Predictions of a model fitted to DFT for real and hypothetical materials (not first-principles results)

glassy As5Te16Se79 by ML-r2SCAN+rVV10 (remark: a learned potential made the glass) => formation energy 0.09 eV/atom